Estimates, from a fitted model

# ML-estimated volume per atom [Å³]; ML-estimated thermal conductivity k [W/(m K)]; ML-estimated hardness [HV]; ML-estimated fusion temperature [K]
CsGa$_2$Ag$_3$Te$_5$ (Cmcm, No. 63): 31.6 0.354 139 944
Rb$_3$Mg$_3$Mn$_6$H$_9$N$_{10}$: 12.44 2.54 428 1011
AuAgBr4: 28.5 0.469 70 519
Sn3MnNaN3O: 16.09 4.72 482 1098
Ba$_3$GeF$_2$: 29.5 0.87 242 1394
Na$_{0.5}$K$_{0.5}$LiNiPO$_4$F: 11.36 2.57 507 1353
Eu2Ga12Rh: 19.10 15.0 408 942
InAuBr6: 32.3 0.60 76 487
ClH9Li6S2V5: 10.63 3.20 348 1139
Mg$_2$Ni$_2$OF$_6$: 10.69 4.48 483 1566
K$_4$CdI$_6$ (P4/mnc, No. 128): 40.7 0.457 36.2 750
Ba$_4$Na$_3$Ag$_3$GeAs$_6$: 26.7 1.09 281 1248
ordered KZrSi$_{0.5}$Sn$_{0.5}$Se$_4$: 28.0 0.67 194 1137
BaYb$_2$O$_4$ (Pnma, No. 62): 14.97 2.68 758 2372
Li0.8Ag0.2GaS2: 20.1 2.48 307 1176
La2CoSeO6: 13.34 1.73 503 1592